Machine-learning estimates for possibly hypothetical materials (not simulated directly)

[ML-DFT-r2SCAN] Gd-Rh-In compound GdRhIn2 (#63), neutral rhodium vacancy, Rh-rich conditions: formation energy E_f = 1.7 eV
[ML-DFT-r2SCAN] Zn-Au-Sn compound Zn6AuSn2 (#15), neutral zinc vacancy, Zn-rich conditions: formation energy E_f = 0.1 eV